Co(0001) on CaF2(110) (fluorite structure)
functional: ML-r²SCAN+rVV10
remark: this method failed a lab check
work of separation: 0.55 J/m^2

sodium (110) in contact with titanium carbide (110) (rock salt structure)
functional: ML-r²SCAN+rVV10
remark: this method failed a lab check
work of separation: 1.58 J/m^2

Ru(0001) on Ta2Si(101) (CuAl2 structure)
functional: ML-r²SCAN+rVV10
remark: this method failed a lab check
work of separation: 5.18 J/m^2

bismuth (0001) in contact with zirconia (101) (tetragonal zirconia structure)
functional: ML-r²SCAN+rVV10
remark: this method failed a lab check
work of separation: 0.34 J/m^2

Nb(110) on SnO2-ended BaSnO3(001) (cubic perovskite structure)
functional: ML-r²SCAN+rVV10
remark: this method failed a lab check
work of separation: 3.15 J/m^2

sodium (110) in contact with scandium nitride (001) (rock salt structure)
functional: ML-r²SCAN+rVV10
remark: this method failed a lab check
work of separation: 0.55 J/m^2

Zn(0001) on N-ended Ta2N(−12−11) (ε-Fe2N structure)
functional: ML-r²SCAN+rVV10
remark: this method failed a lab check
work of separation: 2.10 J/m^2

osmium (0001) in contact with tantalum nitride (10−10) (tungsten carbide structure)
functional: ML-r²SCAN+rVV10
remark: this method failed a lab check
work of separation: 2.98 J/m^2

sodium (110) in contact with aluminum fluoride (10−10) (rhombohedral trifluoride structure)
functional: ML-r²SCAN+rVV10
remark: this method failed a lab check
work of separation: 0.53 J/m^2

scandium trialuminide (111) in contact with diplatinum silicide (112) (ThH2 structure)
functional: ML-r²SCAN+rVV10
remark: this method failed a lab check
work of separation: 3.12 J/m^2

Cu(001) on Mo-ended MoC(0001) (tungsten carbide structure)
functional: ML-r²SCAN+rVV10
remark: this method failed a lab check
work of separation: 4.02 J/m^2

Cr(110) on NiGe(011) (MnP structure)
functional: ML-r²SCAN+rVV10
remark: this method failed a lab check
work of separation: 3.21 J/m^2